# Neural-network predictions for materials that may not exist

When the In₀.₆₂₅Al₀.₀₆₂₅Ga₀.₃₁₂₅As/In₀.₁₂₅Al₀.₆₂₅Ga₀.₂₅As₀.₄₃₇₅Sb₀.₅₆₂₅ interface on a (001) InP substrate is calculated with ML-HSE06 with spin–orbit coupling, the estimated first layer's gap is 0.62 eV.
We ran ML-HSE06 with spin–orbit coupling on GaN/In0.1875Ga0.8125N on In0.1875Ga0.8125N(10−10) and found that its estimated first layer's gap is 2.76 eV.
When the In₀.₆₈₇₅Al₀.₁₂₅Ga₀.₁₈₇₅P/InP interface on a (001) GaSb substrate is calculated with ML-HSE06 with spin–orbit coupling, the estimated first layer's gap is 0.87 eV.
We ran ML-HSE06 with spin–orbit coupling on the GaAs/AlGaAs (Al fraction 0.0625) interface on a (110) GaAs substrate and found that its estimated first layer's gap is 1.30 eV.
When the Ge/Zn₀.₄₃₇₅Cd₀.₁₈₇₅Mg₀.₃₇₅S interface on a (110) GaP substrate is calculated with ML-HSE06 with spin–orbit coupling, the estimated first layer's gap is 0.481 eV.
When the AlAsP (P fraction 0.625)/AlGaP (Al fraction 0.25) interface on a (110) GaP substrate is calculated with ML-HSE06 with spin–orbit coupling, the estimated first layer's gap is 1.79 eV.
When the MgSSe (Se fraction 0.6875)/InGaAs (In fraction 0.25) interface on a (001) InP substrate is calculated with ML-HSE06 with spin–orbit coupling, the estimated first layer's gap is 3.67 eV.
We ran ML-HSE06 with spin–orbit coupling on the CdSe/AlSb interface on a (001) InAs substrate and found that its estimated first layer's gap is 1.32 eV.
When AlAs0.125P0.875/Zn0.1875Mg0.8125S0.625Te0.375 on GaAs(001) is calculated with ML-HSE06 with spin–orbit coupling, the estimated first layer's gap is 1.91 eV.
We ran ML-HSE06 with spin–orbit coupling on the AlPSb (Sb fraction 0.25)/InAlAs (In fraction 0.3125) interface on a (001) In₀.₂₅Ga₀.₇₅As substrate and found that its estimated first layer's gap is 1.40 eV.
We ran ML-HSE06 with spin–orbit coupling on GaSb/AlAs0.25Sb0.75 on In0.75Al0.25As(001) and found that its estimated first layer's gap is 0.66 eV.
We ran ML-HSE06 with spin–orbit coupling on the ZnMgSe (Zn fraction 0.9375)/Al₀.₅Ga₀.₅As₀.₈₁₂₅Sb₀.₁₈₇₅ interface on a (001) Al₀.₁₂₅Ga₀.₈₇₅As substrate and found that its estimated first layer's gap is 2.35 eV.
We ran ML-HSE06 with spin–orbit coupling on the CdSe/Zn₀.₃₁₂₅Cd₀.₆₈₇₅Se₀.₈₇₅Te₀.₁₂₅ interface on a (001) Hg₀.₄₃₇₅Cd₀.₅₆₂₅Te substrate and found that its estimated first layer's gap is 0.85 eV.
When the ZnO/InAlN (In fraction 0.3125) interface on a (0001) AlN substrate is calculated with ML-HSE06 with spin–orbit coupling, the estimated first layer's gap is 2.36 eV.
We ran ML-HSE06 with spin–orbit coupling on the InAlP (In fraction 0.75)/Zn₀.₄₃₇₅Cd₀.₁₈₇₅Mg₀.₃₇₅Se₀.₅₆₂₅Te₀.₄₃₇₅ interface on a (001) InP substrate and found that its estimated first layer's gap is 1.78 eV.
We ran ML-HSE06 with spin–orbit coupling on In0.5625Al0.25Ga0.1875As/In0.625Al0.375As on InP(001) and found that its estimated first layer's gap is 0.99 eV.
When the Hg₀.₆₈₇₅Cd₀.₀₆₂₅Mg₀.₂₅S₀.₆₈₇₅Te₀.₃₁₂₅/InAlAs (In fraction 0.8125) interface on a (001) InP substrate is calculated with ML-HSE06 with spin–orbit coupling, the estimated first layer's gap is 0.65 eV.
We ran ML-HSE06 with spin–orbit coupling on MgS/In0.5Al0.5As0.0625P0.9375 on Si0.25Ge0.75(001) and found that its estimated first layer's gap is 4.41 eV.
We ran ML-HSE06 with spin–orbit coupling on CdSe/Cd0.3125Mg0.6875Se on Hg0.0625Cd0.9375Se(110) and found that its estimated first layer's gap is 1.38 eV.
When the InGaAs (In fraction 0.0625)/Al₀.₆₂₅Ga₀.₃₇₅As₀.₃₇₅Sb₀.₆₂₅ interface on a (001) GaAs substrate is calculated with ML-HSE06 with spin–orbit coupling, the estimated first layer's gap is 1.17 eV.
We ran ML-HSE06 with spin–orbit coupling on InP/Hg0.3125Zn0.6875S0.6875Se0.3125 on GaAs(110) and found that its estimated first layer's gap is 1.36 eV.
We ran ML-HSE06 with spin–orbit coupling on the InAs/CdSeTe (Te fraction 0.8125) interface on a (001) MgTe substrate and found that its estimated first layer's gap is 0.114 eV.
We ran ML-HSE06 with spin–orbit coupling on the InAlP (In fraction 0.625)/Zn₀.₈₁₂₅Mg₀.₁₈₇₅S₀.₈₇₅Te₀.₁₂₅ interface on a (001) GaAs substrate and found that its estimated first layer's gap is 2.22 eV.
When the In₀.₀₆₂₅Ga₀.₉₃₇₅As₀.₁₈₇₅P₀.₈₁₂₅/GaP interface on a (001) Al₀.₈₁₂₅Ga₀.₁₈₇₅P substrate is calculated with ML-HSE06 with spin–orbit coupling, the estimated first layer's gap is 2.05 eV.
When Hg0.1875Cd0.8125S/InP on In0.25Al0.75As(001) is calculated with ML-HSE06 with spin–orbit coupling, the estimated first layer's gap is 1.71 eV.
When the InGaAs (In fraction 0.9375)/CdSe interface on a (110) InP substrate is calculated with ML-HSE06 with spin–orbit coupling, the estimated first layer's gap is 0.362 eV.
When In0.75Al0.25As0.75Sb0.25/InP0.6875Sb0.3125 on InP(001) is calculated with ML-HSE06 with spin–orbit coupling, the estimated first layer's gap is 0.58 eV.
We ran ML-HSE06 with spin–orbit coupling on In0.625Ga0.375P/In0.25Ga0.75As0.75P0.25 on GaAs(110) and found that its estimated first layer's gap is 1.77 eV.
We ran ML-HSE06 with spin–orbit coupling on the GaSb/InAlAs (In fraction 0.25) interface on a (110) Ge substrate and found that its estimated first layer's gap is 0.334 eV.
When the AlGaP (Al fraction 0.125)/In₀.₀₆₂₅Ga₀.₉₃₇₅As₀.₄₃₇₅P₀.₅₆₂₅ interface on a (001) GaAs substrate is calculated with ML-HSE06 with spin–orbit coupling, the estimated first layer's gap is 1.63 eV.
When In0.125Ga0.875As/CdS0.0625Se0.9375 on Zn0.6875Cd0.3125S(110) is calculated with ML-HSE06 with spin–orbit coupling, the estimated first layer's gap is 1.11 eV.
We ran ML-HSE06 with spin–orbit coupling on GaAs0.5625Sb0.4375/Al0.625Ga0.375As0.125Sb0.875 on AlAs0.625Sb0.375(001) and found that its estimated first layer's gap is 0.74 eV.